Machine-learning estimates, not calculations

Calculations on Cr(110)/B-terminated aluminium diboride-structured MgB2(0001) with ML-estimated r2SCAN+rVV10 (remark: this method has passed no lab check, and failed one on pairs that react) yield a W_sep of 5.99 J/m2.